Approximate values from a learned model for known or invented materials (not simulated directly):

ML-r2SCAN run on ZrNbIn2 (P4/mmm) finished: 12 component of the elastic stiffness tensor in Voigt notation = 102 GPa
ML-r2SCAN+U run on CaMo2WO9 (Cm, No. 8) finished: 12 component of the elastic stiffness tensor in Voigt notation = 60 GPa